Formula & Space group & System & Method & Remark & Result \\
\hline
In0.9375Al0.0625As0.75Sb0.25/In0.4375Al0.5625As on GaSb(001) & - & - & ML-HSE06 with spin–orbit coupling & this method failed a lab check & barrier height for holes going from In0.9375Al0.0625As0.75Sb0.25 to In0.4375Al0.5625As 0.33 eV \\
Sr3Ga2O6 & Cmce, no. 64 & - & ML-r²SCAN & - & ε_elec from r2SCAN 3.54 \\
Sc2AlGe & P63/mmc, no. 194 & (0001) surface & ML-RPBE & - & ΔE_S (RPBE) -3.28 eV \\
iridium (Ir) & Fm-3m, no. 225 & isolated Sr impurity & ML-r²SCAN & - & dissolution energy from the elemental solute 3.53 eV \\
Lu2W2C3 & C2/m & (201) surface & ML-GGA-PBEsol & - & work function Φ 3.53 eV \\
Ga8Ge & I4/mmm & - & ML-r²SCAN & - & shear elastic modulus 9.6 GPa \\
PtAl(100)/NiGe(001) stack & - & - & ML-r2SCAN+rVV10 & this method failed a lab check & ideal work of separation 2.43 J/m^2 \\
MgZr6S8 & Fm-3m & (211) surface & ML-r²SCAN & - & work function Φ 3.59 eV \\